Rough figures, taken from calculations and perturbed at random

Crystal, Space group, Case, Method, Remark, Result
alpha-Al2O3, R-3c, single C atom replacing O as a nearest neighbour of F substituting for O, approximate HSE06, -, charge transition level (+3/+2) below the conduction band minimum 5.67 eV
beta-Si3N4, -, complex of boron in place of one silicon atom and substitutional oxygen on the nitrogen sublattice, approximate HSE06, -, charge transition level (0/-2) below the conduction band minimum 1.08 eV
ferroelectric orthorhombic HfO2, -, N on O's site next to N on O's site, approximate HSE06, -, energy of the +3/+2 transition below the conduction band bottom 3.97 eV
"SiGe, ordered as zinc blende (the real alloy is random)", -, Ga substituting for Si as a nearest neighbour of Ga on the Si sublattice, approximate HSE06, -, depth of the 0/-1 level below the CBM 0.72 eV
cuprite Cu2O, -, Mg substituting for Cu immediately neighbouring Cl on the O sublattice, approximate HSE06, Cl_O–Mg_Cu(0) can rearrange into a lower defect; Cl_O–Mg_Cu can rearrange into a lower defect, depth of the +1/0 level below the CBM 1.51 eV
bixbyite In2O3, -, Al occupying one In site directly beside the Al-on-In substitution, approximate HSE06, -, charge transition level (+1/0) below the conduction band minimum 2.26 eV
InGaZnO4, P2/m, "Ga_Zn-V_In pair, an ordered alloy", approximate HSE06, Ga_Zn–v_In(+2) can rearrange into a lower defect; the host may rearrange around Ga_Zn–v_In(+2); a lower state of Ga_Zn–v_In(+2) may be missing; the host may rearrange around Ga_Zn–v_In(+1); Ga_Zn–v_In can rearrange into a lower defect, energy of the +2/+1 transition below the conduction band bottom 2.56 eV
cubic Y2O3, Ia-3, Ca replacing an Y atom paired with a missing Y atom, approximate HSE06, Ca_Y–v_Y(+2) can rearrange into a lower defect; the host may rearrange around Ca_Y–v_Y(+2); the host may rearrange around Ca_Y–v_Y(+1), energy of the +2/+1 transition below the conduction band bottom 5.33 eV